{"formula": "Ti6Nb5Si3Sb3P4", "sg": "P2/m", "xc": "ML-r²SCAN", "reflectivity at 650 nm [%]": 50.9}
{"formula": "Zn2Si3Hg3Ge4Te4S8", "sg": "No. 6", "case": "at 300 K", "xc": "ML-r²SCAN+rVV10", "median MFP of heat-carrying phonons [nm]": 9.0}